Machine-learning estimates, not calculations

Pt<sub>2</sub>Si(101)/LaRh(010)
functional: estimated r²SCAN+rVV10
work of separation W<sub>sep</sub>: 2.52 J/m²

AlTi<sub>4</sub>N<sub>3</sub>(0001)/PbF<sub>4</sub>(001)
functional: estimated r²SCAN+rVV10
remark: this method failed a lab check: work of separation
work of separation W<sub>sep</sub>: 8.33 J/m²

Sr(001) bonded to Ca-ended CaTiO<sub>3</sub>(010)
functional: estimated r²SCAN+rVV10
remark: this method failed a lab check: a work of adhesion's change between two substrates
work of separation W<sub>sep</sub>: 0.72 J/m²

MgRh<sub>2</sub>O<sub>4</sub>(100)/CaSe(100)
functional: estimated r²SCAN+rVV10
work of separation W<sub>sep</sub>: 1.89 J/m²

Pmmn Cu3Sn(001) on Pm-3m Ti3InN(100)
functional: estimated r²SCAN+rVV10
work of separation W<sub>sep</sub>: 2.53 J/m²

TbAs(100)/monoclinic Ga<sub>2</sub>O<sub>3</sub>(100)
functional: estimated r²SCAN+rVV10
remark: this method failed a lab check: work of separation
work of separation W<sub>sep</sub>: 0.66 J/m²

Cmcm CaAg(001) on R-3m Bi2Te2Se(0001)
functional: estimated r²SCAN+rVV10
remark: this method failed a lab check: work of separation
work of separation W<sub>sep</sub>: 1.28 J/m²

SmRh(111)/Mo<sub>2</sub>N(001)
functional: estimated r²SCAN+rVV10
work of separation W<sub>sep</sub>: 3.23 J/m²

P-6m2 WN(10-10) on F-43m ZnSe(110)
functional: estimated r²SCAN+rVV10
remark: this method failed a lab check: work of separation
work of separation W<sub>sep</sub>: 0.44 J/m²

Ge(100)/K<sub>2</sub>SiF<sub>6</sub>(111)
functional: estimated r²SCAN+rVV10
work of separation W<sub>sep</sub>: 0.2 J/m²

K(100)/In(001)
functional: estimated r²SCAN+rVV10
work of separation W<sub>sep</sub>: 0.8 J/m²

Fm-3m Cu(100) on Fm-3m Rh2P(110)
functional: estimated r²SCAN+rVV10
work of separation W<sub>sep</sub>: 2.95 J/m²

VRh<sub>3</sub>(100)/Zr<sub>3</sub>Te(100)
functional: estimated r²SCAN+rVV10
work of separation W<sub>sep</sub>: 3.72 J/m²

CuZn(110) on TaN(11−20) (ε-TaN structure)
functional: estimated r²SCAN+rVV10
remark: this method has passed no lab check, and failed one on pairs that react
work of separation W<sub>sep</sub>: 1.86 J/m²

Nb(100)/BaSiF<sub>6</sub>(11-20)
functional: estimated r²SCAN+rVV10
remark: this method failed a lab check: work of separation
work of separation W<sub>sep</sub>: 0.73 J/m²

SrTl(110)/InGaO<sub>3</sub>(11-20)
functional: estimated r²SCAN+rVV10
remark: this method failed a lab check: work of separation
work of separation W<sub>sep</sub>: 2.02 J/m²

P63/mmc Mo2GaC(0001) on Fm-3m SrF2(111)
functional: estimated r²SCAN+rVV10
remark: this method failed a lab check: work of separation
work of separation W<sub>sep</sub>: 0.7 J/m²

Pd<sub>16</sub>S<sub>7</sub>(110)/Pd<sub>3</sub>S(110)
functional: estimated r²SCAN+rVV10
work of separation W<sub>sep</sub>: 2.69 J/m²

Cmce Ga(100) on I41/amd WB(001)
functional: estimated r²SCAN+rVV10
work of separation W<sub>sep</sub>: 2.44 J/m²

Ce(001) bonded to PtSi(210)
functional: estimated r²SCAN+rVV10
remark: this method has passed no lab check, and failed one on pairs that react
work of separation W<sub>sep</sub>: 3.33 J/m²

I-42m Zr3GeO8(101) on Cmc21 Ag2GeS3(100)
functional: estimated r²SCAN+rVV10
work of separation W<sub>sep</sub>: 0.75 J/m²

Zr<sub>2</sub>Ni(110)/AlGaN<sub>2</sub>(010) [wurtzite (10-10)]
functional: estimated r²SCAN+rVV10
remark: this method failed a lab check: work of separation
work of separation W<sub>sep</sub>: 3.17 J/m²

P6/mmm VB2(10-12) on Pnma BiCuS2(001)
functional: estimated r²SCAN+rVV10
remark: this method failed a lab check: work of separation
work of separation W<sub>sep</sub>: 2.77 J/m²

P-6m2 WC(11-20) on F-43m GaAs(110)
functional: estimated r²SCAN+rVV10
remark: this method failed a lab check: work of separation
work of separation W<sub>sep</sub>: 2.05 J/m²

Na(110)/ZrRh<sub>3</sub>(100)
functional: estimated r²SCAN+rVV10
work of separation W<sub>sep</sub>: 1.49 J/m²

LaTe(100)/BaF<sub>2</sub>(110)
functional: estimated r²SCAN+rVV10
remark: this method failed a lab check: work of separation
work of separation W<sub>sep</sub>: 0.57 J/m²

Tl(10-10)/Nb<sub>3</sub>B<sub>2</sub>(110)
functional: estimated r²SCAN+rVV10
work of separation W<sub>sep</sub>: 2.34 J/m²

In(101)/PtSb(10-10)
functional: estimated r²SCAN+rVV10
work of separation W<sub>sep</sub>: 1.31 J/m²

P63/m Ba4Ta2O9(10-12) on Fm-3m CaTe(100)
functional: estimated r²SCAN+rVV10
work of separation W<sub>sep</sub>: 0.69 J/m²

Ir<sub>2</sub>Si(100)/Ru<sub>2</sub>Si(001)
functional: estimated r²SCAN+rVV10
work of separation W<sub>sep</sub>: 4.49 J/m²

Os(0001) bonded to BaSO<sub>4</sub>(100)
functional: estimated r²SCAN+rVV10
remark: this method failed a lab check: a work of adhesion's change between two substrates
work of separation W<sub>sep</sub>: 0.65 J/m²

hexagonal NbN(10-10)/Pd<sub>3</sub>Sn(100)
functional: estimated r²SCAN+rVV10
work of separation W<sub>sep</sub>: 2.45 J/m²